Approximate values: calculated results with some random noise added.

In the approximate HSE06 description of Ge_Ga at the InAs/GaSb(001) interface (1.33×10¹⁴ cm⁻²), the bulk-to-interface segregation energy ΔE_seg (GaSb bulk reference) is about -0.06 eV.
With exchange and correlation described by approximate r2SCAN, the energy change on moving the impurity from bulk silicon to the interface for As_Ge or As_Si at the Si₀.₇₅Ge₀.₂₅/Si(001) interface (1.69×10¹⁴ cm⁻²) (remark: the alloy is an ordered stand-in) is about 0.01 eV.
Checked the approximate HSE06 bulk-to-interface segregation energy ΔE_seg (Si₀.₇₅Ge₀.₂₅ bulk reference) for the Si-on-Si₀.₇₅Ge₀.₂₅(001) heterojunction with Tl incorporated on an interfacial Ge or Si lattice site (1.66×10¹⁴ cm⁻²) (remark: the alloy is an ordered stand-in) and got about -0.04 eV.
Evaluating the bulk-to-interface segregation energy ΔE_seg (In₀.₅Ga₀.₅As bulk reference) for Te in place of As at the interface of In0.5Al0.5As on In0.5Ga0.5As(001) (0.72×10¹⁴ per cm²) with approximate r2SCAN gives about 0.1 eV.
For an interstitial fluorine atom at the interface of In₀.₅Ga₀.₅P grown on (001)-oriented GaAs (1.56×10¹⁴ cm⁻²), approximate r2SCAN gives the bulk-to-interface segregation energy ΔE_seg (In₀.₅Ga₀.₅P bulk reference) as about -0.2 eV.
The energy change on moving the impurity from bulk silicon to the interface for Be in place of Ge or Si at the interface of Ge on Si(001) (1.69×10¹⁴ per cm²), according to approximate HSE06, is about -1.16 eV.
